Machine-learning estimates, not calculations

Pm-3m PaIr3(100) on Fd-3m Fe3O4(100); estimated r2SCAN+rVV10; work of separation 3.49 J/m²
Co2Si-structured dinickel silicide (100)/titanium nitride (001) interface; estimated r2SCAN+rVV10 (remark: this method has passed no lab check, and failed one on pairs that react); work of separation 2.08 J/m²
hexagonal samarium(0001) deposited on cubic Laves phase NdMg<sub>2</sub>(111); estimated r2SCAN+rVV10; work of separation 1.96 J/m²
Si-terminated W5Si3-structured pentamolybdenum trisilicide (110)/CuAu(101) interface; estimated r2SCAN+rVV10 (remark: this method has passed no lab check, and failed one on pairs that react); work of separation 2.55 J/m²
tetragonal Na<sub>2</sub>HgO<sub>2</sub>(001) deposited on rhombohedral RbLaO<sub>2</sub>(10-14); estimated r2SCAN+rVV10; work of separation 0.48 J/m²
rhombohedral antimony(0001) deposited on monoclinic niobium ditelluride (20-1); estimated r2SCAN+rVV10; work of separation 0.33 J/m²
Fm-3m ZrB12(100) on Pnnm NiSb2(010); estimated r2SCAN+rVV10; work of separation 1.44 J/m²
I4/mmm TiGa3(001) on Fm-3m LiF(100); estimated r2SCAN+rVV10 (remark: this method failed a lab check: work of separation); work of separation 0.44 J/m²
tetragonal calcium molybdate (101) deposited on tetragonal rubidium tetrafluoroaluminate (100); estimated r2SCAN+rVV10; work of separation 0.77 J/m²
thortveitite-type indium disilicate (110) deposited on hexagonal boron nitride (0001); estimated r2SCAN+rVV10; work of separation 0.37 J/m²
lithium metasilicate-structured lithium metasilicate (100)/calcium(111) interface; estimated r2SCAN+rVV10 (remark: this method failed a lab check: a work of adhesion's change between two substrates); work of separation 0.56 J/m²
Bi(0001) on ZnF2(100) (rutile structure); estimated r2SCAN+rVV10 (remark: this method has passed no lab check, and failed one on pairs that react); work of separation 0.28 J/m²